# Values estimated by a neural network for known or invented materials

Calculations on melt-quenched amorphous Si21.2Sr16.8Ta2O51.6N8.4 with an ML model of a learned potential yield a mass density (ρ) of 3.76 g cm⁻³.
Calculations on amorphous As34Sb66 with an ML model of a learned potential yield a mass density (ρ) of 5.72 g cm⁻³.
With an ML model of a learned potential, we obtain for melt-quenched amorphous silicon-arsenic-antimony-sulfur (26 at.% Si, 17 at.% As, 16 at.% Sb and 41 at.% S) a mass density (ρ) of 2.94 g cm⁻³.
Calculations on amorphous Sc70Ta19As11 oxide with an ML model of a learned potential yield a mass density (ρ) of 4.81 g cm⁻³.
With an ML model of a learned potential, we obtain for melt-quenched amorphous Al-doped SiO2 (12 cation % Al) a mass density (ρ) of 2.22 g cm⁻³.
Calculations on melt-quenched amorphous gallium-antimony-selenium (5 at.% Ga, 21 at.% Sb and 74 at.% Se) with an ML model of a learned potential yield a mass density (ρ) of 4.89 g cm⁻³.
With an ML model of a learned potential, we obtain for melt-quenched amorphous Si-Y-Sc-Ta-O (cation ratio Si:Y:Sc:Ta = 55:21:14:10) a mass density (ρ) of 3.66 g cm⁻³.
Calculations on melt-quenched amorphous Si23.4Al12.3Y2.7O46.2N15.4 with an ML model of a learned potential yield a mass density (ρ) of 2.86 g cm⁻³.
With an ML model of a learned potential, we obtain for amorphous Sb12Ge18As7Si63 a mass density (ρ) of 4.22 g cm⁻³.
With an ML model of a learned potential, we obtain for melt-quenched amorphous Si26.5Al8.8O61.4N3.2 a mass density (ρ) of 2.35 g cm⁻³.
With an ML model of a learned potential, we obtain for amorphous Si45Mg40Ti15 oxide a mass density (ρ) of 2.76 g cm⁻³.
With an ML model of a learned potential, we obtain for melt-quenched amorphous Si21.6Y17.7O42.5N18.2 a mass density (ρ) of 3.96 g cm⁻³.
Calculations on melt-quenched amorphous germanium-antimony-selenium (21 at.% Ge, 7 at.% Sb and 72 at.% Se) with an ML model of a learned potential yield a mass density (ρ) of 4.17 g cm⁻³.
Calculations on amorphous Te38Sr32Ti30 oxynitride with 32% N with an ML model of a learned potential yield a mass density (ρ) of 4.57 g cm⁻³.
With an ML model of a learned potential, we obtain for melt-quenched amorphous (Ti0.61Si0.39)O2 a mass density (ρ) of 3.23 g cm⁻³.
Calculations on amorphous Si52Ta43Y5 oxynitride with 6% N with an ML model of a learned potential yield a mass density (ρ) of 4.53 g cm⁻³.
Calculations on amorphous As58Ge2Se28S12 with an ML model of a learned potential yield a mass density (ρ) of 4.08 g cm⁻³.
With an ML model of a learned potential, we obtain for melt-quenched amorphous Si29.7Mg5.5Y3.9O41.4N19.5 a mass density (ρ) of 2.94 g cm⁻³.
With an ML model of a learned potential, we obtain for melt-quenched amorphous nickel-gallium-arsenic-sulfur (7 at.% Ni, 7 at.% Ga, 25 at.% As and 61 at.% S) a mass density (ρ) of 3.06 g cm⁻³.
With an ML model of a learned potential, we obtain for melt-quenched amorphous Y-Ge-La-O (cation ratio Y:Ge:La = 43:41:16) a mass density (ρ) of 4.85 g cm⁻³.
With an ML model of a learned potential, we obtain for amorphous S52Mg34Sc14 oxynitride with 34% N a mass density (ρ) of 3.31 g cm⁻³.
Calculations on amorphous Sb95La5 oxide with an ML model of a learned potential yield a mass density (ρ) of 4.49 g cm⁻³.
Calculations on melt-quenched amorphous bismuth-arsenic-antimony-sulfur (65 at.% Bi, 10 at.% As, 3 at.% Sb and 22 at.% S) with an ML model of a learned potential yield a mass density (ρ) of 5.65 g cm⁻³.
Calculations on melt-quenched amorphous Sc-Al-Si-O (cation ratio Sc:Al:Si = 52:39:9) with an ML model of a learned potential yield a mass density (ρ) of 3.38 g cm⁻³.